Calculated results with some random noise added

approximate HSE06 gives the Be_Si-Sc_Si pair in 4H-SiC (remark: Be_Si–Sc_Si(+1) can rearrange into a lower defect; Be_Si–Sc_Si can rearrange into a lower defect) a position of the +1/0 level above the VBM of 0.35 eV.
approximate HSE06 predicts that the N_O-Sr_Hf complex in monoclinic HfO2 (P21/c) (remark: N_O–Sr_Hf(0) has rearranged away from the named sites; the host may rearrange around N_O–Sr_Hf(0)) has a +2/0 level, VBM-referenced of 1.7 eV.
approximate HSE06 predicts that the Al_Ga-C_O pair in beta-Ga2O3 (remark: Al_Ga–C_O(+4) has rearranged away from the named sites; Al_Ga–C_O(+2) has rearranged away from the named sites; the host may rearrange around Al_Ga–C_O(+2)) has a (+4/+2) level measured from the valence band maximum of 2.42 eV.
approximate HSE06 predicts that the V_S-H_i pair in bulk 2H-WS2 has a ε(0/-1) referenced to the valence band edge of 1.69 eV.
approximate HSE06 predicts that a C atom occupying an O site next to Ga on the In site in bixbyite In2O3 has a position of the +3/+2 level above the VBM of 2.76 eV.
approximate HSE06 predicts that one N atom in place of a host O atom paired with Si at a site normally held by Al at nearest-neighbour distance in θ-Al2O3 has a ε(+1/0) above the valence band maximum of 1.51 eV.
approximate HSE06 gives one N atom in place of a host As atom and the H interstitial side by side in zinc-blende GaAs a +1/0 level, VBM-referenced of 1.1 eV.
approximate HSE06 gives a N_O substitution in cubic Sc2O3 (Ia-3) a E(+2/0) − E_VBM of 1.82 eV.
approximate HSE06 predicts that the H_i defect as a nearest neighbour of one As atom in place of a host B atom in zinc-blende BAs has a ε(0/-1) − E_V of 1.74 eV.
approximate HSE06 predicts that the Si vacancy in the first coordination shell of the C_Si substitutional defect in β-Si3N4 (remark: C_Si–v_Si(-4) may not be converged; some electrons of C_Si–v_Si(-6) may be the host's own; C_Si–v_Si(-6) may not be converged; C_Si–v_Si can rearrange into a lower defect) has a (-4/-6) level measured from the valence band maximum of 5.26 eV.
approximate HSE06 predicts that a missing zinc atom beside a V_Se vacancy in zinc-blende ZnSe has a (+1/0) level measured from the valence band maximum of 0.41 eV.
approximate HSE06 gives Zn substituting for Al directly beside the Si-on-Al substitution in wurtzite AlN a +1/0 ionization level above the VBM of 0.3 eV.
approximate HSE06 gives the nearest-neighbour pair of the Ag-on-Si substitution and an extra H atom between lattice sites in diamond cubic Si (Fd-3m) (remark: at or just beyond a band edge in HSE06) a transition level for +2/+1 relative to the VBM of -0.03 eV.
approximate HSE06 gives a vacancy of Hf next to interstitial H in HfSiO4 (I41/amd) a thermodynamic charge transition level (-1/-3) from the valence band of 1.45 eV.
approximate HSE06 predicts that the Ga_Zr-V_O pair in monoclinic ZrO2 (P21/c) has a transition level for -1/-2 relative to the VBM of 5.42 eV.
approximate HSE06 predicts that one Ca atom in place of a host Y atom and Ca occupying one Y site side by side in bixbyite Y2O3 (remark: the host may rearrange around Ca_Y–Ca_Y(+1)) has a location of ε(+1/0) above the valence band edge of 0.71 eV.